Compound, Space group, Case, Functional, Remark, Result
AgScNiF6, P-31c, -, ML-DFT-r2SCAN, -, hole effective mass 10 m0
Zr5NbFe4, "P4/mmm, No. 123", -, ML-DFT-r2SCAN, -, plasma frequency 3.4 eV
monolayer MoS2 on Ru(10-10), -, -, ML-r²SCAN+rVV10 with HSE06 band edges, this method failed a lab check, E_c − E_F at the interface 0.8 eV
Ac2ScGaO6(10-1) surface, "P21/c, No. 14", -, ML-r²SCAN+rVV10, -, IP 5.9 eV
Ho12MnCo3B28, Pm, (010) surface, ML-DFT-r2SCAN, -, workfunction 3.5 eV
P3121 GaPO4(10-10) on F-43m GaAs(110), -, -, ML-r²SCAN+rVV10 with HSE06 band edges, -, VBM of GaPO4 relative to GaAs -5.0 eV
Ba2PCl, "R-3m, No. 166", -, ML-r²SCAN+rVV10, without LO-TO splitting, top zone-centre optical mode 215 1/cm
"(Th,P)O_x-inserted amorphous SiO2/HfO2 (inserted cations: 75% Th, 25% P)", -, -, ML-DFT-r2SCAN, a learned potential made the glass; this method failed a lab check; the HfO2 is largely crystalline, change in threshold voltage -0.41 V
LaLuO3/Sr0.5Pb0.5Sn0.75Ge0.25O3 heterojunction on a (001) YLuO3 substrate, -, -, an ML model of a dielectric-dependent hybrid with spin–orbit coupling, this method failed a lab check, CBM of Sr0.5Pb0.5Sn0.75Ge0.25O3 relative to LaLuO3 -3.8 eV
HfSe2S(001) surface, "P21/m, No. 11", -, ML-DFT-r2SCAN, -, IP 5.8 eV
Eu2P2S6(102) surface, "P21/c, No. 14", from the bulk band edges, ML-r²SCAN+rVV10, -, IP 4.4 eV
Ba6NbGaNi2Sb4, "P-3m1, No. 164", -, ML-r²SCAN+rVV10, -, E_form -0.8 eV atom⁻¹